formula & symmetry & case & functional & remark & result \\
\hline
Se$_{44}$As$_{36}$Ge$_{10}$Si$_{10}$ glass & - & - & ML-r²SCAN+D3 & a learned potential made the glass & estimated bandgap without tail states 1.64 eV \\
amorphous Zn44Al37In19 oxide & - & - & ML-r2SCAN & a learned potential made the glass & static dielectric constant 11.5 \\
SrBeSi$_{2}$N$_{4}$ & Cm & - & ML-r²SCANh & without LO-TO splitting & highest optical phonon frequency at Γ 1036 cm⁻¹ \\
TiO$_{2}$-TeO$_{2}$-WO$_{3}$ glass (16 mol% TeO$_{2}$ and 10 mol% WO$_{3}$, balance TiO$_{2}$) & - & - & ML-r²SCAN+rVV10 & a learned potential made the glass & E$_{form}$ -2.82 eV/atom \\
Ba6Pt23 & Fm-3m & Ba and Pt on each other's sites, charge: 0 & ML-r2SCAN & - & ΔE for site exchange of a nearby atom pair 3.61 eV \\
In$_{6}$MnGe$_{2}$S$_{14}$ & P3 & - & ML-r²SCAN and PBEsol+U & - & ε$_{s}$ 12.9 \\
Pmn21 WTe2(001) on I23 Bi12GeO20(110) & - & - & ML-r²SCAN+rVV10 & this method failed a lab check & interfacial work of separation 0.29 J/m^2 \\
VS$_{2}$–ML WS$_{2}$ interface & - & - & ML-r²SCAN+rVV10 & - & rigid work of separation 0.32 J/m^2 \\
AgPtF$_{5}$ & C2/c & at a temperature of 300 K & ML-r2SCAN & - & lattice contribution to thermal conductivity in the isotopically pure limit 1.15 W m-1 K-1 \\
TaN(110)–ML PtS$_{2}$ interface & - & - & ML-r²SCAN+rVV10 with HSE06 band edges & this method failed a lab check & n-type SBH 1.61 eV \\
(10$\bar{1}$1)-oriented ThTiSi$_{3}$ surface & P6$_{3}$/mmc & - & ML-r²SCAN+D4 & - & work function φ 3.90 eV \\
In$_{2}$O$_{3}$-Al$_{2}$O$_{3}$-SnO$_{2}$ glass (36.6 mol% In$_{2}$O$_{3}$ and 26 mol% Al$_{2}$O$_{3}$, balance SnO$_{2}$) & - & - & ML-r²SCAN+rVV10 & a learned potential made the glass & Young's modulus (Y) 123 GPa \\
TiO$_{2}$-SiO$_{2}$-Sc$_{2}$O$_{3}$-Al$_{2}$O$_{3}$ glass (33.9 mol% SiO$_{2}$, 9.6 mol% Sc$_{2}$O$_{3}$ and 3.4 mol% Al$_{2}$O$_{3}$, balance TiO$_{2}$) & - & - & ML-r2SCAN & a learned potential made the glass & estimated bandgap with tail states 3.08 eV \\
monoclinic Al$_{2}$O$_{3}$(100)/cubic Si(110) heterojunction, lattice match 3 & - & - & ML-r²SCAN+rVV10 with HSE06 band edges & - & valence band lineup (Al$_{2}$O$_{3}$ measured from Si) -3.18 eV \\
tetragonal TaP(101)/cubic ZnS(110) & - & - & ML-r²SCAN+rVV10 with HSE06 band edges & this method failed a lab check & n-type SBH 1.22 eV \\
CoFe$_{2}$Se$_{2}$S & Pmmn & Te dopant on a Co site & ML-r²SCAN with HSE06 band edges & further charges may be stable & (+/0) thermodynamic transition level above the valence band edge 0.73 eV \\
δ-ZnCl$_{2}$(010)/rhombohedral RbHoS$_{2}$(0001) heterojunction & - & - & ML-r²SCAN+rVV10 with HSE06 band edges & 4f levels left out & valence band lineup (ZnCl$_{2}$ measured from RbHoS$_{2}$) -4.69 eV \\
BeTa$_{2}$O$_{6}$ & P31c & neutral missing Ta atom, at the Ta-rich extreme & ML-r2SCAN & - & formation enthalpy 15.56 eV \\
CsRb$_{7}$Ti$_{7}$CoF$_{48}$ & P$\bar{1}$ & - & ML-r²SCAN+U & - & electron band mass 44 mₑ \\
MgCu$_{2}$Sb & Pmmm & - & ML-PBEsol & - & electrical resistivity at 300 K 11.6 μΩ·cm \\
GeSe (germanium selenide) & Cmcm & - & ML-r2SCAN & - & optical dielectric constant calculated with r2SCAN 23.8 \\
(001)-oriented Hf$_{7}$Ti$_{3}$Ag$_{3}$H$_{10}$ surface & Cmm2 & - & ML-r2SCAN & - & work function φ 4.03 eV \\
Cs$_{2}$AgZn(SON)$_{5}$ & Pmn2$_{1}$ & - & ML-r2SCAN & - & estimated band gap 3.11 eV \\
SrAc$_{2}$Si$_{15}$ & I4mm & - & ML-r2SCAN & - & electrical resistivity at 300 K 33.8 μΩ·cm \\
Sb(0001) in contact with B-type pentoxide-structured Ta$_{2}$O$_{5}$(110) & - & - & ML-r²SCAN+rVV10 with HSE06 band edges & - & n-type SBH 2.42 eV \\
La$_{4}$Sc$_{2}$Zn$_{2}$CdTe$_{12}$ & P$\bar{1}$ & - & ML-HSE06 & - & estimated band gap 1.39 eV \\
Ga$_{3}$As$_{2}$Sb & I$\bar{4}$m2 & temperature: 300 & ML-r2SCAN & - & direction-averaged phonon thermal conductivity of the isotopically pure crystal at room temperature from the Boltzmann transport equation with r2SCAN 24.2 W m-1 K-1 \\
SiGe(001) covered by Ti$_{3}$Au & - & - & ML-r²SCAN with HSE06 band edges & this method failed a lab check & n-type SBH 0.48 eV \\
Te$_{3}$SO$_{8}$ & P$\bar{1}$ & - & ML-HSE06+D3 & - & estimated band gap 4.25 eV \\
Te$_{67}$Ge$_{17}$S$_{11}$Si$_{5}$ glass & - & - & ML-r²SCAN+D3 & a learned potential made the glass & E$_{form}$ 0.00 eV/atom \\
YScAsSe & R3m & - & ML-r2SCAN & - & shear modulus G 55 GPa \\
SrYAuTe$_{3}$ & Pnma & Y vacancy migration, ion charge: 2, path: the easiest & ML-r²SCAN+rVV10 on a learned potential's paths & - & activation energy for migration 1.57 eV \\